Estimated by a model fitted to DFT

Within surrogate HSE06, K on the Hf site next to substitutional Lu on the Hf sublattice in polar orthorhombic HfO2 (remark: shallow levels aren't counted) is found to have a 0/-1 level, VBM-referenced of 1.14 eV.
Be on Si's site next to F on O's site in α-quartz SiO2 was studied in estimated HSE06 (remark: shallow levels aren't counted), where its ε(0/-1) measured down from the conduction band edge equals 6.26 eV.
Within ML-predicted r2SCAN, C hopping via vacancies in BeO (space group P63mc) (wurtzite, on Be's site, paired with a vacancy of Be, charge 0) is found to have a migration energy of 2.56 eV.
A complex of Fe at a Mo site and a Mg atom occupying a Mo site in bulk 2H-MoS2 was studied in surrogate HSE06 (remark: shallow levels aren't counted), where its ε(-1/-2) above the valence band maximum equals 0.7 eV.
Within ML-predicted r2SCAN, migration of interstitial Pd in Al2O3 (space group R-3c) (corundum, charge +3) is found to have a hopping barrier for long-range diffusion of 3.18 eV.
Within surrogate r2SCAN, the -2 state of C interstitial in orthorhombic Si2N2O is found to have a migration barrier of 1.9 eV.
Within ML-HSE06, a Mn atom occupying a Ga site beside Cl at an O site in monoclinic Ga2O3 is found to have a binding energy (positive if they attract) (between neutral defects) of 2.08 eV.
Within ML-predicted HSE06, Sn on C's site next to interstitial Co in diamond is found to have a binding energy (positive if they attract) (between neutral defects) of 0.3 eV.
The first-neighbour pair formed by interstitial In and interstitial Fe in zinc-blende InP was studied in ML-estimated HSE06, where its fixed-charge binding energy (q = +2) equals 0.1 eV.
Migration of interstitial palladium in ZnTe (space group F-43m) (zinc-blende, charge +1) was studied in surrogate HSE06, where its hopping barrier for long-range diffusion equals 0.21 eV.
A nearest-neighbor pair of a H_i interstitial and a P_Sn substitution in α-SnO was studied in surrogate HSE06, where its binding energy (positive if they attract) (between neutral defects) equals 1.39 eV.
Sn at a Si site paired with a Cr atom at an interstitial site in β-Si3N4 was studied in surrogate HSE06, where its binding energy for Sn_Si(0) + Cr_i(+3) → Sn_Si–Cr_i(+3) equals 0.12 eV.
Within ML-HSE06, Cd substituting for Hf paired with a Ta atom occupying a Hf site in Hf0.5Zr0.5O2 in hafnia's polar orthorhombic form, with Hf and Zr in alternate (001) planes is found to have a binding energy (positive if they attract) (Cd_Hf(-2) + Ta_Hf(+1) → Cd_Hf–Ta_Hf(-1)) of 0.49 eV.
Within ML-estimated HSE06, a nearest-neighbor pair of Lu in place of one Zn atom and a K atom occupying a Zn site in zinc-blende ZnSe is found to have a binding energy for all-neutral constituents of 2.7 eV.
A nearest-neighbor pair of silicon on the aluminum site and lutetium at a lanthanum site in rhombohedral LaAlO3 (space group R-3c) was studied in surrogate HSE06, where its E_B (neutral) equals 0.02 eV.
The 1NN complex of an interstitial S atom with an interstitial Ni atom in 2H-WS2 was studied in surrogate HSE06 (remark: shallow levels aren't counted), where its transition level above valence band (+1/0) equals 0.54 eV.